compound  space group  system  theory  remark  result
junction between InGaN (12.5% In) and AlGaN (81.25% Al) on a (0001) GaN substrate  -  -  ML-HSE06 + SOC  this method failed a lab check  conduction band offset (Al0.8125Ga0.1875N relative to In0.125Ga0.875N) 1.4 eV
Bi4Au2S9  No. 114  -  ML-DFT-r2SCAN  -  optical dielectric constant calculated with r2SCAN 12
RbNaMg3O4  Cm  (010) surface  ML-DFT-r2SCAN  -  ionization potential 3.9 eV
TaPt2 contact to InP(001)  -  -  ML-DFT-r2SCAN  -  interface energy E_int 0.9 J/m2
CaMg2AlGe2P9  No. 15  -  ML-DFT-r2SCAN  -  electron effective mass m* 0.5 m_e
AgGeTaO5  C2/c  O vacancy  ML-r2SCAN with HSE06 band edges  further charges may be stable  acceptor ionization energy (0/−1) 3.0 eV
WS2(0001) contacted by Tl(0001)  -  -  ML-r2SCAN+rVV10 with HSE06 band edges  this method failed a lab check  electron Schottky barrier 0.4 eV
CsSi (cesium monosilicide)  No. 15  -  ML-r2SCAN+rVV10  -  K0 15 GPa
SrGaSn5 (10-1) surface  No. 12  -  ML-DFT-r2SCAN  -  WF 3.8 eV
FeTi3N4  R-3m  (01-18) surface  ML-DFT-r2SCAN  -  WF 3.2 eV
amorphous Si55Ge31Sn14 oxide  -  -  ML-r2SCAN+rVV10  a learned potential made the glass  mass per unit volume 3.2 g/cm^3
SrH(OH)  P4/nmm  -  ML-G0W0 with spin-orbit coupling  -  predicted energy band gap 5.7 eV
Ru3Ge4Sb3 (211) surface  No. 229  -  ML-DFT-r2SCAN  -  surface energy γ 1.1 J/m2
amorphous Si0.66Zr0.34O0.35N1.1  -  -  ML-r2SCAN with HSE06's shift  a learned potential made the glass; this method failed a lab check  predicted Eg (Tauc) 3.4 eV
Bi(0001)–single-layer phosphorene interface  -  -  ML-r2SCAN+rVV10 with HSE06 band edges  this method failed a lab check  electron Schottky barrier 0.5 eV
Ca2GeB2O7  P-421m  -  ML-DFT-r2SCAN  -  modulus of rigidity (G) 84 GPa
InGaSb2(001) [zincblende (100)] on top of Al5C3N(0001)  -  -  ML-r2SCAN+rVV10 with HSE06 band edges  -  valence band offset (InGaSb2 relative to Al5C3N) 1.6 eV
LiTaN2 (10-17) surface  No. 166  -  ML-r2SCAN+rVV10  -  surface energy γ 1.4 J/m2
Ba2Nd3Te6  Cm  -  ML-r2SCAN+rVV10  -  K0 39 GPa
Dy5Au2Bi  I4/mcm  -  ML-DFT-r2SCAN  -  plasma frequency ωp 2.2 eV
monolayer PbI2 on PtTe2  -  -  ML-r2SCAN+rVV10  -  unrelaxed work of adhesion 0.2 J/m2
BaIr2GeSi  No. 129  -  ML-DFT-r2SCAN  -  K0 116 GPa
Ga(010) on top of polar orthorhombic hafnia-structured HfO2(100)  -  -  ML-r2SCAN+rVV10  this method failed a lab check  work of separation 0.9 J/m2
amorphous Si0.94Na0.06O1.32N0.39  -  -  ML-r2SCAN+rVV10  a learned potential made the glass  elastic modulus 98 GPa
NdN(100) contacted by Ti(0001)  -  -  ML-r2SCAN+rVV10 with HSE06 band edges  this method failed a lab check; 4f levels left out  electron Schottky barrier -0.5 eV
junction between InAlAs (81.25% In) and InAs on a (001) InP0.75Sb0.25 substrate  -  -  ML-HSE06 + SOC  this method failed a lab check  conduction band offset (InAs relative to In0.8125Al0.1875As) -0.3 eV
Mg3NiTi4O12  No. 148  -  ML-DFT-r2SCAN  -  hole effective mass 9 m_e
Pd3S(111) covered by In(101)  -  -  ML-r2SCAN+rVV10  this method failed a lab check  work of separation 2.6 J/m2
amorphous Si0.82Sr0.18O1.01N0.54  -  -  ML-DFT-r2SCAN  a learned potential made the glass  formation energy E_f -2.3 eV/atom
ZnNiSn4O10 (010) surface  No. 33  from the bulk band edges  ML-DFT-HSE06  -  ionization potential 8.1 eV
SrCa7AlGa7Bi16  P4/nmm  (203) surface  ML-r2SCAN+rVV10  -  surface energy γ 0.6 J/m2
amorphous Te41As28Si17Ga14  -  -  ML-r2SCAN+rVV10  a learned potential made the glass  ΔEf -0.1 eV/atom